README: all listed values are machine-learned estimates of what the stated method would give and should not be cited as calculations or measurements. Some random noise has been added.

Note on a single Ag interstitial bound to the As3V cluster in germanium: trapping energy (energy released when the neutral cluster binds one more neutral interstitial) with surrogate HSE06 is 2.87 eV.
Using surrogate HSE06, we find that the interstitial trapping energy for the Zr interstitial added to the vacancy-dopant cluster BiV in germanium (remark: all defects neutral) is 2.5 eV.
According to surrogate HSE06, the overall cluster binding energy (all species neutral, positive when more stable than the fully separated parts) for a dopant-vacancy complex of composition Ga3TeV in germanium equals 4.3 eV.
For a cluster of one As substituted next to a vacancy in Ge (Fd-3m) with a single C interstitial attached, surrogate HSE06 gives the attachment energy (one extra neutral interstitial joining a neutral cluster, positive if bound) as 3.7 eV.
In the surrogate HSE06 description of Nb at an interstitial site held at the dopant-decorated vacancy Te2V in germanium, the capture energy (drop in energy on adding one neutral interstitial to the neutral cluster) is 2.4 eV.
